| Formula | Symmetry | System | Theory | Remark | Result |
|---|---|---|---|---|---|
| MgBe6Mo9Se16 | R-3m, #166 | antisite Mg on the Se sublattice (MgSe) | ML-HSE | further charges may be stable | (0/1+) level relative to the valence band maximum 1.00 eV |
| Ti2TeS6 | P-1, #2 | - | ML-r2SCAN+rVV10 | without LO-TO splitting | top zone-centre optical mode 419 1/cm |
| Al0.4375In0.5625P/In0.1875Ga0.8125As0.5Sb0.5 heterojunction grown on InAs(001) | - | - | ML-HSE06 + SOC | this method failed a lab check | VBM of In0.5625Al0.4375P relative to In0.1875Ga0.8125As0.5Sb0.5 -0.74 eV |
| non-crystalline Ga32Ag6S62 (at.%) | - | - | ML-r2SCAN+rVV10 | a learned potential made the glass | formation energy per atom -0.54 eV atom⁻¹ |
| K6Ni5F16 | Cmce, #64 | - | ML-r²SCAN | - | B0 57 GPa |
| non-crystalline (SiO2)0.895(Ta2O5)0.066(La2O3)0.039 | - | - | an ML model of a learned potential | - | mass density 3.04 g/cm³ |
| a-CaO–4H-SiC interface | - | - | ML-r2SCAN with hybrid band edges | a learned potential made the glass; this method failed a lab check | CBM of CaO relative to 4H-SiC -0.60 eV |
| lanthanum selenite | Pnma, #62 | Pr substituting for La (PrLa), in the growth limit that most favours this defect | ML-r2SCAN with HSE06 band edges | further charges may be stable | defect formation energy E^f for a mid-gap Fermi level 0.11 eV |
| LaGe2 | I41/amd | - | ML-r²SCAN | - | B0 70 GPa |
| Zn(0001) on RuO2(100) (rutile structure) | - | - | ML-r2SCAN+rVV10 | this method failed a lab check | work of interfacial separation per unit area 1.42 J/m2 |
| LaRhNi2 | R-3m, #166 | - | ML-r²SCAN | - | formation energy -0.36 eV atom⁻¹ |
| SrLaAgS3 | P21/m, #11 | - | ML-HSE | - | predicted band gap Eg 2.02 eV |
| non-crystalline Ge5As12Sb8Se75 (at.%) | - | - | an ML model of a learned potential | - | mass density 4.38 g/cm³ |
| AgCdIn2 | P4/mmm | - | ML-r²SCAN | - | unscreened plasma frequency 8.91 eV |
| HfZn3Rh2 | P4mm, #99 | - | ML-r²SCAN | - | modulus of rigidity 62 GPa |
| LiCa2AlCdTe5 | Cm, #8 | - | ML-HSE | - | ion-clamped dielectric constant 6.01 |
| LiPrZn2Al2 | Cmmm, #65 | - | ML-r²SCAN | - | unscreened plasma frequency 4.17 eV |
| bilayer Na2Re(OH)6 | - | - | ML-r2SCAN+rVV10 | this method failed a lab check | separation work 0.550 J/m2 |
| Ba2Ca2P3 | C2/m, #12 | - | ML-r2SCAN+rVV10 and HSE06 | - | ion-clamped dielectric constant 6.89 |
| YTiPdAu | F-43m, #216 | - | ML-r²SCAN | - | unscreened plasma frequency 4.16 eV |
| cubic SrO (100) with a hexagonal TaB2 (10-11) overlayer | - | - | ML-r2SCAN+rVV10 with HSE06 band edges | this method failed a lab check | Ec − EF at the interface 1.64 eV |
| a-Fe41Cu39Pt20 (at.%) | - | - | ML-r²SCAN | a learned potential made the glass | formation energy per atom 0.01 eV atom⁻¹ |
| C14H20Br2O2Se | P21, #4 | - | ML-r2SCAN+rVV10 | - | formation energy -0.15 eV atom⁻¹ |
| non-crystalline (SiO2)0.67(MgO)0.283(Al2O3)0.047 | - | - | ML-r2SCAN with HSE06's shift | a learned potential made the glass; this method failed a lab check | predicted Tauc optical gap 6.30 eV |
| cubic boron nitride | - | Si substituting for N (SiN), in the growth limit that most favours this defect | ML-r2SCAN with HSE06 band edges | further charges may be stable | defect formation energy E^f for a mid-gap Fermi level 8.58 eV |
| RbYAl3Sb4N | P21, #4 | - | ML-r2SCANh | without LO-TO splitting | top zone-centre optical mode 696 1/cm |
| K4Rb2Be6Ag12O15 | P-1 | interstitial O, in the growth that favours it most | ML-r2SCAN with HSE06 band edges | further charges may be stable | defect formation energy E^f for a mid-gap Fermi level 1.38 eV |
| cubic ScAl3 (100)/orthorhombic Ba3P4 (110) interface | - | - | ML-r2SCAN+rVV10 | this method failed a lab check | interface separation energy 1.16 J/m2 |
| Mo3Al2C | P4132 | Al migration by the vacancy mechanism, path: the easiest | ML-r2SCAN on a learned potential's paths | - | migration energy barrier 0.62 eV |
| RbNaCoMnSe3 | Pccn, #56 | - | ML-HSE | - | ion-clamped dielectric constant 4.89 |
| interface between Sc3In and a-Al2O3 | - | - | ML-r²SCAN | a learned potential made the glass | unrelaxed work of separation 3.35 J/m2 |
| CsY(SeO3)2 | Pa-3 | (111) surface, from the bulk band edges | ML-r²SCAN | - | ionization potential 5.90 eV |